Learned estimates of DFT results for known or invented materials (not simulated directly):

## Ga2CS (space group I-42d)
ML-DFT (r2SCAN) results
static dielectric constant: 12.1

## Cd3 Te4 Zn1 (space group I-42m, tetragonal)
ML-r2SCAN+rVV10 results
static dielectric constant: 10.5

## Cu7 La8 O19 (space group P-1, triclinic)
ML-r2SCAN+U and HSE06 results
static dielectric constant: 22.4

## C12H16AgBiF4N4O2 (space group P-4)
ML-r2SCAN and r2SCAN+rVV10 results
static dielectric constant: 5.20

## bismuth vanadium tetraoxide (space group C2/c, monoclinic)
ML-DFT (r2SCAN) results
static dielectric constant: 47.0

## Lu1 O4 Sb1 (space group Imma, orthorhombic)
ML-r2SCAN+U and HSE06 results
static dielectric constant: 14.4

## K1 O20 Sr7 Th2 (space group C222, orthorhombic)
ML-r2SCAN and HSE06 results
static dielectric constant: 10.9

## NH4Cu2F5·NH3 (space group Cc, monoclinic)
ML-r2SCAN and r2SCAN+rVV10 results
static dielectric constant: 6.8

## Ca1 F6 Mn1 Zn1 (space group P3, trigonal)
ML-DFT (r2SCAN) results
static dielectric constant: 10.2

## Bi2 Br1 Lu1 O4 (space group P4/mmm, tetragonal)
ML-DFT (r2SCAN) results
static dielectric constant: 23.6

## BaY2Te4 (space group Pna21)
ML-r2SCANh results
static dielectric constant: 15.6

## Na2 O4 Ti1 (space group P6_3/mmc, hexagonal)
ML-hybrid DFT (HSE06) results
static dielectric constant: 9.6

## Nb1 O5 Sb1 (space group C2/c, monoclinic)
ML-r2SCAN and r2SCAN+rVV10 results
static dielectric constant: 28.8

## B15 Na1 (space group I2_12_12_1, orthorhombic)
ML-DFT (r2SCAN) results
static dielectric constant: 11.2

## Cu1 Ho2 K1 O4 (space group P-3m1, trigonal)
ML-r2SCANh results
static dielectric constant: 10.8

## O6 Te2 Zn2 (space group C2/m, monoclinic)
ML-r2SCAN and r2SCAN+rVV10 results
static dielectric constant: 12.8